# Values estimated by a neural network for materials that may not exist (not calculations)

ML-DFT-r2SCAN gives SrAu<sub>2</sub>Fe<sub>3</sub> in C2/m, No. 12 an Im ε<sub>inter</sub> at ħω = 1.5 eV of 21.7.

ML-DFT-r2SCAN predicts that ordered In<sub>0.75</sub>Ga<sub>0.25</sub>Pd in P4/mmm, No. 123 has an Im ε<sub>inter</sub> at ħω = 1.5 eV of 4.37.